formula  space group  method  estimated band gap [eV]
orthorhombic Sr$_2$Gd$_3$InN$_2$  Pmc2$_1$  ML-HSE06  0.0
Sn3Cl10  P1  ML-HSE06  3.6
SnTa2O6  P2/c  ML-HSE06  3.3
triclinic ordered AgAlTe$_{0.875}$Se$_{0.125}$S  P1  ML-HSEsol  2.3
cubic CsSrH$_3$  Pm$\bar{3}$m  ML-DD-RSH-CAM with spin-orbit coupling  5.3
cubic CaSeF$_6$  Fm$\bar{3}$m  ML-HSE06  6.1
ReN2H  P63mc  ML-HSE06  0.6
monoclinic HgGe(PO$_4$)$_2$  C2/m  ML-HSE06  4.5